Approximate values: calculated results with some random noise added.

This section concerns the ($\mathrm{C_{O}}$–$\mathrm{F_{O}}$) defect complex in m-zirconia (remark: C_O–F_O(+7) may not be converged), whose metastable transition level ε(7+/6+) measured from the VBM in approximate HSE is about 3.47 eV.
For the metastable transition level ε(3+/2+) measured from the VBM of the ($\mathrm{C_{Al}}$–$\mathrm{V_{O}}$) defect complex in sapphire (alumina) (remark: C_Al–v_O(+3) may not be converged; C_Al–v_O can rearrange into a lower defect), approximate r²SCAN yields about 2.0 eV.
Q: What is the approximate HSE metastable transition level ε(−/2−) measured from the VBM for the ($\mathrm{Ge_{Si}}$–$\mathrm{O_{i}}$) defect complex in 4H-silicon carbide? A: 1.47 eV.
For reference, the approximate r²SCAN metastable transition level ε(2−/3−) measured from the VBM for the ($\mathrm{Al_{Hf}}$–$\mathrm{Ca_{Hf}}$) defect complex in monoclinic hafnium oxide is 0.97 eV.
The metastable transition level ε(0/−) measured from the VBM for the $\mathrm{F_{O}}$ defect in zircon-type hafnium silicate (remark: the host may rearrange around F_O(-1)), according to approximate HSE, is about 4.77 eV.
Density functional theory with approximate HSE puts the metastable transition level ε(2−/3−) measured from the VBM for the ($\mathrm{Si_{Hf}}$–$\mathrm{V_{Hf}}$) defect complex in hafnium oxide (Pca2$_1$) (remark: the host may rearrange around Si_Hf–v_Hf(-2)) at 1.79 eV.
If approximate r²SCAN is used for the ($\mathrm{C_{N}}$–$\mathrm{Zr_{Al}}$) defect complex in aluminum nitride, the resulting metastable transition level ε(3+/2+) measured from the VBM is -0.9 eV.
In approximate HSE, the metastable transition level ε(2+/+) measured from the VBM associated with Si on C's site next to Ti on Si's site in 4H-SiC (P63mc) is about 0.26 eV.
For the ($\mathrm{In_{Cd}}$–$\mathrm{V_{Te}}$) defect complex in cadmium telluride, we find the approximate HSE metastable transition level ε(2+/+) measured from the VBM to be 0.44 eV.
The value we adopt for the approximate PBE0 metastable transition level ε(+/0) measured from the VBM of the ($\mathrm{V_{O}}$–$\mathrm{V_{Si}}$) defect complex in disilicon dinitride oxide (Cmc2$_1$) is about 2.02 eV.
Turning to the ($\mathrm{Ti_{Ga}}$–$\mathrm{O_{i}}$) defect complex in monoclinic gallium oxide, the approximate HSE metastable transition level ε(+/0) measured from the VBM amounts to 2.55 eV.
Approximate r²SCAN puts the metastable transition level ε(2+/+) measured from the VBM for the ($\mathrm{C_{O}}$–$\mathrm{H_{i}}$) defect complex in alpha-alumina at about 0.8 eV.
Estimated metastable transition level ε(3+/2+) measured from the VBM for the ($\mathrm{V_{O}}$–$\mathrm{V_{O}}$) defect complex in zinc oxide (approximate HSE): 0.3 eV.
